{"formula": "CaO₁₁V₄", "sg": "#8", "xc": "ML-HSE06", "estimated Eg [eV]": 3.4}
{"formula": "RhS₂SbTe₂", "sg": "#166", "xc": "ML-HSE06", "estimated Eg [eV]": 0.1}
{"formula": "Ca₂Se₃Sn", "sg": "#164", "xc": "ML-HSE06", "estimated Eg [eV]": 1.9}
{"formula": "Ni2HfO4", "sg": "Fd-3m", "xc": "ML-HSE06", "estimated Eg [eV]": 4.7}
{"formula": "As₃SiY", "sg": "#14", "xc": "ML-HSE06", "estimated Eg [eV]": 0.9}
{"formula": "Cd8Ga7SbP8S8", "sg": "P1", "xc": "ML-HSE06", "estimated Eg [eV]": 1.4}
{"formula": "CuPt₂Te₂", "sg": "#8", "xc": "ML-HSE06", "estimated Eg [eV]": 0.0}
{"formula": "F₆GaNaV", "sg": "#163", "xc": "ML-HSE06", "estimated Eg [eV]": 3.3}
{"formula": "As₈Hf₉Si", "sg": "#8", "xc": "ML-HSE06", "estimated Eg [eV]": 0.0}
{"formula": "C₁₂InNa₂₃Sb₂₄", "sg": "#14", "xc": "ML-HSE06", "estimated Eg [eV]": 1.0}
{"formula": "BSTi", "sg": "#148", "xc": "ML-HSE06", "estimated Eg [eV]": 0.0}
{"formula": "Bi₂O₇Se", "sg": "#1", "xc": "ML-HSE06", "estimated Eg [eV]": 2.1}
{"formula": "FeLiSbY", "sg": "#216", "xc": "ML-HSE06", "estimated Eg [eV]": 0.0}
{"formula": "O₉SeThV₂", "sg": "#57", "xc": "ML-HSE06", "estimated Eg [eV]": 3.9}
{"formula": "CeClGa₂O₄", "sg": "#2", "xc": "ML-HSE06+D3", "estimated Eg [eV]": 3.1}
{"formula": "Ca3Ag2Ru2As4", "sg": "P-3m1", "xc": "ML-HSE06", "estimated Eg [eV]": 0.0}